Predictions of a model fitted to DFT for real and hypothetical materials (not first-principles results).

Formula	Symmetry	Method	Result
Mg3BeO4	Pmn21	ML-r2SCAN meta-GGA	average linear thermal expansion coefficient at room temperature 5.6 ppm/K
C1 La3 Te1	Pm-3m, #221	ML-r2SCAN, quasi-harmonic to first order	average linear CTE at room temperature (r2SCAN) 10.4 ppm/K
O5 Rb4 Rh1	I41/a, #88	ML-r2SCAN, quasi-harmonic to first order	average linear CTE at room temperature (r2SCAN) 23.6 ppm/K
Ce2 Ni1 P4	P-4m2, #115	ML-r2SCAN+rVV10, quasi-harmonic to first order	average linear CTE at room temperature (r2SCAN) 10.8 ppm/K
Ce3 Ga1 N1	Pm-3m, #221	ML-r2SCAN, quasi-harmonic to first order	average linear CTE at room temperature (r2SCAN) 9.1 ppm/K
La2In2Si3	C2/m	ML-r2SCAN, quasi-harmonic to first order	average linear CTE at room temperature (r2SCAN) 11.8 ppm/K
beta-bismuth trifluoride	-	ML-r2SCAN meta-GGA	average linear thermal expansion coefficient at room temperature 20.4 ppm/K
Si4 U3 Zr2	P21/c, #14	ML-r2SCAN, quasi-harmonic to first order	average linear CTE at room temperature (r2SCAN) 8.3 ppm/K
LiFeSe2	I-42d	ML-r2SCAN meta-GGA	average linear thermal expansion coefficient at room temperature 9.3 ppm/K
B2 Co1 Ti2	Immm, #71	ML-r2SCAN, quasi-harmonic to first order	average linear CTE at room temperature (r2SCAN) 6.7 ppm/K
GdCu3O3	R-3c	ML-r2SCAN, quasi-harmonic to first order	average linear CTE at room temperature (r2SCAN) 4.6 ppm/K
Ho1 Lu7 O32 Ta8	C2, #5	ML-r2SCAN, quasi-harmonic to first order	average linear CTE at room temperature (r2SCAN) 7.5 ppm/K
Mg2Si11SbAs6	I-4m2	ML-r2SCAN, quasi-harmonic to first order	average linear CTE at room temperature (r2SCAN) 4.5 ppm/K
B1 Co6 Ti1 V1	Fm-3m, #225	ML-r2SCAN meta-GGA	average linear thermal expansion coefficient at room temperature 9.8 ppm/K
Ag1 Ca2 Ga1 S4	Pmn21, #31	ML-r2SCAN meta-GGA	average linear thermal expansion coefficient at room temperature 8.9 ppm/K
Be8 Na6 O11	P-1, #2	ML-r2SCAN, quasi-harmonic to first order	average linear CTE at room temperature (r2SCAN) 14.6 ppm/K
Ag6 Sb3 Sr1 V1	P-42m, #111	ML-r2SCAN, quasi-harmonic to first order	average linear CTE at room temperature (r2SCAN) 19.5 ppm/K
Rh7Pt3	C2/m	ML-r2SCAN, quasi-harmonic to first order	average linear CTE at room temperature (r2SCAN) 8.5 ppm/K
TmCo3P2	P2/m	ML-r2SCAN, quasi-harmonic to first order	average linear CTE at room temperature (r2SCAN) 9.7 ppm/K
Ir2 Os1	Cmcm, #63	ML-r2SCAN, quasi-harmonic to first order	average linear CTE at room temperature (r2SCAN) 5.9 ppm/K
Mo1 S8 W3	P-6m2, #187	ML-r2SCAN+rVV10	average linear thermal expansion coefficient at room temperature 6.8 ppm/K
B11 Cu3 Hf1 Ti6	P-6m2, #187	ML-r2SCAN meta-GGA	average linear thermal expansion coefficient at room temperature 7.4 ppm/K
Cr2 Ge1	Pnma, #62	ML-r2SCAN, quasi-harmonic to first order	average linear CTE at room temperature (r2SCAN) 16.4 ppm/K
TaCoNi	Imma	ML-r2SCAN, quasi-harmonic to first order	average linear CTE at room temperature (r2SCAN) 8.2 ppm/K
Mg2GeTiP4	I-4	ML-r2SCAN, quasi-harmonic to first order	average linear CTE at room temperature (r2SCAN) 4.4 ppm/K
Ca10(PO4)6S	P-3	ML-r2SCAN meta-GGA	average linear thermal expansion coefficient at room temperature 11.6 ppm/K
Sc3Te4	I4/mmm	ML-r2SCAN, quasi-harmonic to first order	average linear CTE at room temperature (r2SCAN) 13.0 ppm/K
Gd2 O6 W1	P42/mnm, #136	ML-r2SCAN, quasi-harmonic to first order	average linear CTE at room temperature (r2SCAN) 3.8 ppm/K
TaCu3Pd2Au3	P4/nmm	ML-r2SCAN, quasi-harmonic to first order	average linear CTE at room temperature (r2SCAN) 14.0 ppm/K
PbCl2-type calcium fluoride	-	ML-r2SCAN meta-GGA	average linear thermal expansion coefficient at room temperature 20.5 ppm/K
In2 S1 Te1	P3m1, #156	ML-r2SCAN+rVV10	average linear thermal expansion coefficient at room temperature 9.6 ppm/K
Au3PdP4	P21/m	ML-r2SCAN meta-GGA	average linear thermal expansion coefficient at room temperature 9.0 ppm/K